According to ML-r2SCAN, F12Hg4K3 (#204) has a plasma frequency ω_p of 1.91 eV. According to an ML model of a dielectric-dependent hybrid with spin–orbit coupling, the β-(Al0.625Ga0.375)2O3/β-Al1.25In0.5Ga0.25O3 heterojunction, pseudomorphic on β-Al0.25In0.25Ga1.5O3(010) (remark: this method failed a lab check) has a conduction band discontinuity ΔE_c (positive if higher in β-Al1.25In0.5Ga0.25O3) of -0.82 eV. At the ML-r2SCAN level, Cd3S16V9 (#186) shows an estimated bandgap energy of 0.06 eV. At the ML-r2SCAN+rVV10 level, MoS2 monolayer supported on TiS2 shows a W_ad (unrelaxed) of 0.28 J m-2. According to ML-HSE06, a substitutional vanadium impurity at the Zn site in Cs6Hf3HgS17Zn7 (#188) (remark: further charges may be stable) has a charge-state transition level (+/0) referenced to the VBM of 1.40 eV. According to ML-r2SCAN, a (0001) slab of B3N4Si (#166) has an ionization energy of 5.93 eV. At the ML-r2SCAN+rVV10 level, LaNa2Te4Y (#40) (temp. 300 K) shows an isotopically pure lattice thermal conductivity of 1.31 W/m-K. At the ML-HSE06 level, LiO6SbW (#19) (remark: without LO-TO splitting) shows a highest Γ-point phonon frequency of 948 cm^-1. According to ML-HSE06, GeSb2Se7 (#2) has a high-frequency dielectric constant of 7.81. At the ML-r2SCAN+rVV10 level, Cl7Cs3KMnRb (#105) shows a hole mass of 9.3 m0. According to ML-r2SCAN, Ni2VZr (#51) has a shear elastic modulus of 55 GPa. According to ML-r2SCAN, quasi-harmonic to first order, GaSc2SrZn2 (#164) has a direction-averaged linear expansion coefficient α_L(300 K) computed with the r2SCAN functional of 15.1 10⁻⁶/K. At the ML-HSE06 level, Fr2P4S7 (#58) shows an estimated bandgap energy of 2.85 eV. According to ML-r2SCAN, a (10-1) slab of vanadium diarsenide (#12) has a surface energy of 0.98 J m-2. At the ML-r2SCAN level, Mg4SnZn3 (#166) shows a K_0 of 53 GPa. According to ML-r2SCAN, Au4Cu4Ge (#139) has an average linear thermal expansion coefficient at room temperature of 19.1 10⁻⁶/K. At the ML-r2SCAN level, O3PdZn (#148) shows a ΔH_f of -0.92 eV atom⁻¹. According to an ML model of a learned potential, a-Mg0.55Si0.45O0.984N0.311 has a dens. of 2.79 g/cm^3. According to ML-r2SCAN+rVV10, SnSe monolayer supported on VN(100) has a W_ad (unrelaxed) of 0.69 J m-2. At the ML-r2SCAN level, the (112) surface of CoAl3 (I4/mmm) shows a meta-GGA (r2SCAN) adsorption energy for *Cl of -1.56 eV. According to ML-r2SCAN, Ba3O6U (#14) (remark: without LO-TO splitting) has a highest Γ-point phonon frequency of 692 cm^-1. According to an ML model of a dielectric-dependent hybrid with spin–orbit coupling, the AgTaO3/KTaO3 heterojunction, pseudomorphic on KTaO3(001) (remark: this method failed a lab check) has a conduction band discontinuity ΔE_c (positive if higher in KTaO3) of -0.11 eV. At the ML-r2SCAN level, an IrLu/amorphous ZrO2 gate stack (remark: a learned potential made the glass) shows a W_sep (unrelaxed) of 3.77 J m-2. At the ML-r2SCAN+rVV10 level, C10H11NO4 (#2) shows an electron effective mass m* of 6.5 m0.